Neural-network predictions (not first-principles results):

According to ML-r2SCAN+U, Y2MnSnO6 [R3] has an elastic constant (C11) of 267 GPa.
According to ML-r2SCAN meta-GGA, Mo$_{3}$GeP$_{7}$ [P2$_{1}$/m] has an elastic constant (C11) of 302 GPa.
At the ML-r2SCAN meta-GGA level, Ga$_{2}$Sc$_{2}$MgSr [P$\bar{3}$m1] shows an elastic constant (C11) of 117 GPa.
At the ML-r2SCAN meta-GGA level, Nb$_{4}$SrO$_{5}$Cl [P4/mmm] shows an elastic constant (C11) of 360 GPa.
According to ML-r2SCAN meta-GGA, Zn$_{3}$Pt$_{2}$ [P2$_{1}$/m] has an elastic constant (C11) of 241 GPa.
At the ML-r2SCAN meta-GGA level, Cu$_{3}$Cr$_{2}$Eu$_{8}$S$_{3}$O$_{15}$ [P$\bar{3}$m1] shows an elastic constant (C11) of 200 GPa.
According to ML-r2SCAN meta-GGA, IrFeZr$_{6}$ [I4/mmm] has an elastic constant (C11) of 168 GPa.
At the ML-r2SCAN meta-GGA level, Zn$_{2}$NiLa [Cmcm] shows an elastic constant (C11) of 120 GPa.